A fitted model's guesses for known or invented materials (not first-principles results):

We ran ML-HSE on Cd on P's site in Cd2P2O7 (C2/c) (remark: further charges may be stable) and found that its (0/−1) thermodynamic transition level above the valence band edge is 1.86 eV.
When a missing S atom (v$_{\mathrm{S}}$) in In$_2$SrS$_4$ (Fddd) is calculated with ML-HSE (remark: further charges may be stable), the (0/−1) thermodynamic transition level above the valence band edge is 3.09 eV.
We ran ML-r2SCAN with HSE06 band edges on an Al dopant on a Si site (Al$_{\mathrm{Si}}$) in SrSiO$_3$ (C2/c) (remark: further charges may be stable) and found that its (0/−1) thermodynamic transition level above the valence band edge is 1.70 eV.
When a N dopant on a Se site (N$_{\mathrm{Se}}$) in HgCu$_2$SiTe$_2$Se$_2$ (C2) is calculated with ML-HSE (remark: further charges may be stable), the (0/−1) thermodynamic transition level above the valence band edge is 0.03 eV.
When a missing Zn atom (v$_{\mathrm{Zn}}$) in ZnSrAsF (P4/nmm) is calculated with ML-r2SCAN with HSE06 band edges (remark: further charges may be stable), the (0/−1) thermodynamic transition level above the valence band edge is 0.02 eV.
We ran ML-DD-RSH-CAM on O vacancy in RbLi4NbO5 (P-1) (remark: further charges may be stable) and found that its (0/−1) thermodynamic transition level above the valence band edge is 6.18 eV.
We ran ML-r2SCAN with HSE06 band edges on interstitial F (F$_{\mathrm{i}}$) in RuCuO$_3$F (P$\bar{1}$) (remark: further charges may be stable) and found that its (0/−1) thermodynamic transition level above the valence band edge is 1.24 eV.
When a N dopant on a Se site (N$_{\mathrm{Se}}$) in Bi$_4$In$_4$V$_6$Se$_{37}$ (P$\bar{1}$) is calculated with ML-HSE (remark: further charges may be stable), the (0/−1) thermodynamic transition level above the valence band edge is 0.74 eV.
We ran ML-r2SCAN with HSE06 band edges on a Cl dopant on a S site (Cl$_{\mathrm{S}}$) in SnCuEr$_3$S$_7$ (P6$_3$) (remark: further charges may be stable; 4f levels left out) and found that its (0/−1) thermodynamic transition level above the valence band edge is 1.78 eV.
When a C dopant on an O site (C$_{\mathrm{O}}$) in WIn$_2$ZrO$_9$ (C2/c) is calculated with ML-HSE (remark: further charges may be stable), the (0/−1) thermodynamic transition level above the valence band edge is 2.79 eV.
We ran ML-DD-RSH-CAM on F on Se's site in As2Se3 (P21/c) (remark: further charges may be stable) and found that its (0/−1) thermodynamic transition level above the valence band edge is 1.54 eV.
When a missing O atom (v$_{\mathrm{O}}$) in Pt$_3$Pb$_2$O$_8$ (C2/m) is calculated with ML-r2SCAN with HSE06 band edges (remark: further charges may be stable), the (0/−1) thermodynamic transition level above the valence band edge is 1.20 eV.
When a Si dopant on an Al site (Si$_{\mathrm{Al}}$) in Al$_5$Bi$_3$O$_{12}$ (Ia$\bar{3}$d) is calculated with ML-r2SCAN with HSE06 band edges (remark: further charges may be stable), the (0/−1) thermodynamic transition level above the valence band edge is 4.05 eV.
We ran ML-DD-RSH-CAM on a missing O atom (v$_{\mathrm{O}}$) in NbDyO$_4$ (P2/c) (remark: further charges may be stable; 4f levels left out) and found that its (0/−1) thermodynamic transition level above the valence band edge is 5.20 eV.
We ran ML-DD-RSH-CAM on a N dopant on an O site (N$_{\mathrm{O}}$) in LiCl·H$_2$O (Cmcm) (remark: further charges may be stable) and found that its (0/−1) thermodynamic transition level above the valence band edge is 5.00 eV.
We ran ML-HSE on a Ni dopant on a Mg site (Ni$_{\mathrm{Mg}}$) in antifluorite Mg$_2$C (remark: further charges may be stable) and found that its (0/−1) thermodynamic transition level above the valence band edge is 0.80 eV.
When an As dopant on a Sn site (As$_{\mathrm{Sn}}$) in SnSe (Pnma) is calculated with ML-HSE (remark: further charges may be stable), the (0/−1) thermodynamic transition level above the valence band edge is 0.85 eV.
When a C antisite on the S site (C$_{\mathrm{S}}$) in BeS$_2$C$_2$N$_2$ (P$\bar{4}$m2) is calculated with ML-HSE (remark: further charges may be stable), the (0/−1) thermodynamic transition level above the valence band edge is 1.93 eV.
We ran ML-HSE on a N dopant on an O site (N$_{\mathrm{O}}$) in MoAl$_2$ScO$_6$ (P$\bar{3}$m1) (remark: further charges may be stable) and found that its (0/−1) thermodynamic transition level above the valence band edge is 1.34 eV.
We ran ML-HSE on a Mg dopant on a Ga site (Mg$_{\mathrm{Ga}}$) in GaZn$_2$O$_2$N (Cmc2$_1$) (remark: further charges may be stable) and found that its (0/−1) thermodynamic transition level above the valence band edge is 0.88 eV.
When N on Te's site in PbTe (Fm-3m) is calculated with ML-HSE (remark: further charges may be stable), the (0/−1) thermodynamic transition level above the valence band edge is 0.00 eV.
We ran ML-r2SCAN+rVV10 with HSE06 band edges on a P dopant on a S site (P$_{\mathrm{S}}$) in Zr$_3$HfS$_8$ (R$\bar{3}$m) (remark: further charges may be stable) and found that its (0/−1) thermodynamic transition level above the valence band edge is 0.57 eV.
When a missing Cs atom (v$_{\mathrm{Cs}}$) in Ag$_2$CsTe$_2$ (P$\bar{1}$) is calculated with ML-r2SCAN+rVV10 with HSE06 band edges (remark: further charges may be stable), the (0/−1) thermodynamic transition level above the valence band edge is 0.03 eV.
We ran ML-DD-RSH-CAM on a missing P atom (v$_{\mathrm{P}}$) in Zn$_3$Sb$_2$P$_4$ (P2$_1$) (remark: further charges may be stable) and found that its (0/−1) thermodynamic transition level above the valence band edge is 0.67 eV.
When N on O's site in TlHf2V3O12 (R-3c) is calculated with ML-HSE (remark: further charges may be stable), the (0/−1) thermodynamic transition level above the valence band edge is 1.59 eV.
When a S dopant on a F site (S$_{\mathrm{F}}$) in Au$_2$MgF$_8$ (P2$_1$/c) is calculated with ML-HSE (remark: further charges may be stable), the (0/−1) thermodynamic transition level above the valence band edge is 3.64 eV.
When a Fe dopant on a Zn site (Fe$_{\mathrm{Zn}}$) in In$_2$ZnGeAs$_4$ (I$\bar{4}$2m) is calculated with ML-r2SCAN+rVV10 with HSE06 band edges (remark: further charges may be stable), the (0/−1) thermodynamic transition level above the valence band edge is 0.78 eV.
When a missing P atom (v$_{\mathrm{P}}$) in Ga$_2$Ca$_3$P$_4$ (C2/c) is calculated with ML-HSE (remark: further charges may be stable), the (0/−1) thermodynamic transition level above the valence band edge is 0.89 eV.
We ran ML-r2SCAN+rVV10 with HSE06 band edges on a missing Cu atom (v$_{\mathrm{Cu}}$) in SnMgCu$_2$Te$_2$Se$_2$ (C2) (remark: further charges may be stable) and found that its (0/−1) thermodynamic transition level above the valence band edge is 0.04 eV.
When a K dopant on a Ba site (K$_{\mathrm{Ba}}$) in BaF$_2$ (Fm$\bar{3}$m) is calculated with ML-HSE (remark: further charges may be stable), the (0/−1) thermodynamic transition level above the valence band edge is 1.26 eV.
When a C dopant on an O site (C$_{\mathrm{O}}$) in InCuO$_2$ (R$\bar{3}$m) is calculated with ML-r2SCAN with HSE06 band edges (remark: further charges may be stable), the (0/−1) thermodynamic transition level above the valence band edge is 1.17 eV.
We ran ML-HSE on a Sb dopant on an O site (Sb$_{\mathrm{O}}$) in SrO (P$\bar{6}$2m) (remark: further charges may be stable) and found that its (0/−1) thermodynamic transition level above the valence band edge is 2.79 eV.